These calculated values have been blurred a little, so none is exact.

Density functional theory with approximate PBE0 puts the (0/+3) thermodynamic transition level above the valence band edge for S on O's site next to interstitial Na in α-quartz SiO2 (P3221) (remark: S_O–Na_i(+3) may not be converged; the host may rearrange around S_O–Na_i(+3)) at about 2.28 eV.
The short answer is that the approximate r²SCAN (-2/+1) thermodynamic transition level above the valence band edge for the As–P complex (AsTe–PTe) in CdTe (cadmium telluride) (remark: a lower state of As_Te–P_Te(+1) may be missing) is about 0.29 eV.
With the approximate r²SCAN functional, the (+1/+3) thermodynamic transition level above the valence band edge for P vacancy in zinc-blende GaP (F-43m) (remark: v_P can rearrange into a lower defect) works out to about 0.22 eV.
For the Mg–Mg complex (MgSi–MgSi) in β-silicon nitride (remark: the host may rearrange around Mg_Si–Mg_Si(-1)), the (-2/-1) thermodynamic transition level above the valence band edge expected from approximate PBE0 is about 1.79 eV.
The short answer is that the approximate r²SCAN (-1/0) thermodynamic transition level above the valence band edge for the Mo–vacancy complex (MoW–VS) in 2H-tungsten disulfide (P6₃/mmc) is about 0.7 eV.
Result for the Mg–Y complex (MgHf–YHf) in m-hafnium oxide (remark: the host may rearrange around Mg_Hf–Y_Hf(+1)), approximate HSE06 level, (0/+1) thermodynamic transition level above the valence band edge: about 0.80 eV.
Question: For the vacancy–H complex (V(O)–Hᵢ) in monoclinic hafnium oxide (P2₁/c) (remark: at or just beyond a band edge in HSE06), what is the (-3/-2) thermodynamic transition level above the valence band edge in approximate PBE0? Answer: 6.7 eV.
